{"formula": "CaBaCu₄", "sg": "#71", "xc": "ML-r2SCAN", "phonon-limited resistivity at 300 K [μΩ cm]": 13.6}